Machine-learning estimates, not calculations

We ran surrogate HSE06 on the Br_{O}–Ca_{Hf} center in m-HfO₂ and found that its binding energy (positive if they attract) (between neutral defects) is 5.14 eV.

We ran ML-estimated HSE06 on Ni on Ga's site next to interstitial N in wurtzite GaN (P63mc) and found that its binding energy (positive if they attract) (Ni_Ga(-1) + N_i(0) → Ni_Ga–N_i(-1)) is 0.82 eV.

When the C_{Al}–Se_{O} center in corundum (Al₂O₃) is calculated with ML-HSE06, the binding energy (positive if they attract) (C_Al(+1) + Se_O(+2) → C_Al–Se_O(+3)) is 1.41 eV.